Estimated by a model fitted to DFT

B on C's site next to Cu on C's site in 4H-SiC was studied in ML-estimated HSE06, where its binding energy associated with B_C(-1) + Cu_C(0) → B_C–Cu_C(-1) equals 0.64 eV.
Within surrogate HSE06, interstitial Fe atoms with charge +1 in Al2O3 (corundum) is found to have a migration energy of 2.5 eV.
The 1NN complex of the H interstitial with interstitial Ni in silicon was studied in surrogate HSE06, where its charge-conserving binding energy for H_i(-1) + Ni_i(0) → H_i–Ni_i(-1) equals 0.6 eV.
A defect pair of substitutional vanadium and the N interstitial in C [Fd-3m, No. 227] was studied in ML-HSE06, where its complex binding energy for vanadium_C⁻¹ + N_i⁻¹ → (vanadium_C–N_i)⁻² (positive if bound) equals 1.05 eV.
Within ML-predicted HSE06, a nearest-neighbor pair of Cl substituting for N and Be at a Ga site in wurtzite GaN is found to have a binding energy (Fermi level at the valence band's top) of 1.58 eV.
Within surrogate HSE06, the V_B-Mn_i pair in h-BN is found to have a pair binding energy at total charge -1 of 6.51 eV.
Within estimated HSE06, a vacancy of O next to interstitial Cu in anatase TiO2 is found to have a binding energy (positive if they attract) (v_O(+2) + Cu_i(+1) + 2 e⁻ → v_O–Cu_i(+1)) of 0.18 eV.
Within ML-predicted HSE06, a complex of Be substituting for B and Cl at an As site in zinc-blende BAs (remark: shallow levels aren't counted) is found to have a ε(+1/0) above the valence band maximum of 1.18 eV.
Within estimated HSE06, O on Si's site next to interstitial Cu in Si2N2O [Cmc21] (remark: shallow levels aren't counted) is found to have a +2/+1 ionization level above the VBM of 0.58 eV.
Ba on Zn's site next to Hf on Zn's site in wurtzite ZnO [P63mc] was studied in ML-estimated HSE06, where its binding energy (Fermi level at the conduction band's bottom) equals 0.13 eV.
A V_Hf vacancy paired with an O atom at an interstitial site in monoclinic HfO2 [P21/c] was studied in ML-HSE06 (remark: shallow levels aren't counted), where its ε(+1/0) above the valence band maximum equals 1.06 eV.
Interstitial Cl next to interstitial vanadium (V, which isn't a vacancy) in α-quartz GeO2 [P3121] was studied in ML-estimated HSE06 hybrid DFT (remark: shallow levels aren't counted), where its (0/1+) level relative to the valence band maximum equals 3.84 eV.
Within ML-HSE06, C on S's site next to Zr on W's site in tungstenite (WS2) [P63/mmc] is found to have a binding energy of the -2 complex of 0.1 eV.
Within surrogate HSE06, the Sn_In substitutional defect paired with a single As interstitial at nearest-neighbour distance in In0.5Ga0.5As, with In and Ga in alternate (001) planes (the real alloy is mostly random) is found to have a binding energy at E_F = mid-gap of -0.25 eV.
Within ML-HSE06, a complex of Li in place of one Be atom and a K atom at an interstitial site in wurtzite BeO [P63mc] is found to have a binding energy with pair and constituents neutral of 9.04 eV.
W_int(+2) in zinc-blende GaP was studied in ML-predicted HSE06, where its energy barrier for diffusion (excluding formation) equals 1.52 eV.
Within ML-r2SCAN, interstitial palladium diffusion in ZrO2 [P42/nmc] (tetragonal, charge +1) is found to have a migration barrier of 1.28 eV.
Within surrogate HSE06, the +1 state of mobile interstitial Ni in orthorhombic YF3 is found to have a long-range migration barrier of 1.02 eV.
Within ML-predicted HSE06, substitutional niobium on the tin sublattice paired with a nickel atom at an interstitial site in rutile SnO2 is found to have an association energy for Nb_Sn(+1) + Ni_i(+1) → Nb_Sn–Ni_i(+2) of -0.31 eV.
Within ML-estimated r2SCAN, substitutional Pd on the Ti sublattice diffusing with a Ti vacancy in rock-salt TiC is found to have a migration energy of 4.85 eV.
Within estimated HSE06, In on Y's site next to Mn on Y's site in cubic Y2O3 [Ia-3] (remark: shallow levels aren't counted) is found to have a ε(0/-1) − E_V of 2.53 eV.
Within ML-predicted HSE06, one Li atom in place of a host Si atom immediately neighbouring the P_Si substitutional defect in α-quartz SiO2 (remark: shallow levels aren't counted) is found to have a 0/-1 level relative to the VBM of 2.85 eV.
Within surrogate HSE06, C on O's site next to Na on Mg's site in rock-salt MgO is found to have a binding energy (positive if they attract) (C_O(+4) + Na_Mg(-1) → C_O–Na_Mg(+3)) of 2.28 eV.
A nearest-neighbor pair of a F atom at an interstitial site and N replacing a Ge atom in Ge-I was studied in ML-estimated HSE06, where its binding energy (positive if they attract) (N_Ge(-1) + F_i(-1) → N_Ge–F_i(-2)) equals 0.31 eV.